These calculated values have been blurred a little, so none is exact.

For a Ca atom occupying a Zr lattice site next to a Cl atom occupying an O lattice site (CaZr–ClO) in baddeleyite (ZrO2) (remark: the host may rearrange around Ca_Zr–Cl_O(+1)), we find the approximate r2SCAN meta-GGA charge-state transition level (+/-) referenced to the VBM to be 0.3 eV.
The entry for Si in place of Ga or In at the interface of In0.5Ga0.5P on GaAs(001) (1.56×10¹⁴ per cm²) records the approximate r2SCAN meta-GGA bulk-to-interface segregation energy ΔE_seg (In0.5Ga0.5P bulk reference) as about 0.09 eV.
According to approximate HSE06 hybrid DFT, the pair binding energy for neutral pair from neutral constituents (> 0 is attractive) for a C atom occupying a B lattice site next to a Mg atom occupying a B lattice site (CB–MgB) in zinc-blende BN equals 5.7 eV.
We report the approximate r2SCAN+rVV10 with HSE06 band edges valence-band edge of TcP3 above that of InSe for TcP3(100) on top of InSe(0001) [P-6m2] as 0.0 eV.
Next is a Nb atom occupying a Hf lattice site next to a S atom occupying an O lattice site (NbHf–SO) in monoclinic HfO2 (remark: a level of Nb_Hf–S_O may be missing), where approximate r2SCAN meta-GGA puts the pair binding energy for (Nb_Hf–S_O)^• formed from Nb_Hf^• + S_O^× (> 0 is attractive) at about -0.18 eV.
Entry for AlSb(111)B on top of Bi2Te3(0001): approximate r2SCAN+rVV10 with HSE06 band edges valence-band edge of AlSb above that of Bi2Te3 = about 0.39 eV.
